A fitted model's guesses (not calculations):

compound & space group & case & method & ionization potential (IP) [eV] \\
\hline
BiSc3O6 & P2_12_12_1 & (011) surface plane & ML-DFT (r2SCAN) & 5.45 \\
Sc2MgZrO6 & P2_1/c & (100) surface plane & ML-r²SCAN+rVV10 & 6.44 \\
Sr3HgO4 & Pmn2_1 & (010) surface plane & ML-DFT (r2SCAN) & 3.84 \\
C12H14N2S6 & P-1 & (001) surface plane & ML-DFT (r2SCAN) & 4.88 \\
Cs2CaTe2 & R-3m & (0001) surface plane & ML-r²SCAN+rVV10 & 2.16 \\
KMg3Pt(NbO4)3 & C2/c & (110) surface plane & ML-DFT (r2SCAN) & 4.06 \\
ordered Cd0.25Zn0.75O & P3m1 & (11-20) surface plane & ML-DFT (r2SCAN) & 5.83 \\
SrFePuO6 & P-31c & (11-22) surface plane & ML-r²SCAN+rVV10 & 5.90 \\
Mn2PdSb2O9 & R-3c & (10-14) surface plane & ML-DFT (r2SCAN) & 5.91 \\
CsSrScSeO6 & P6_3mc & (10-10) surface plane & ML-DFT (r2SCAN) & 4.61 \\
Sr2AlO3F & P4/nmm & (001) surface plane & ML-DFT (r2SCAN) & 3.69 \\
Sr2ThTiO6 & Fm-3m & (100) surface plane & ML-DFT (r2SCAN) & 4.59 \\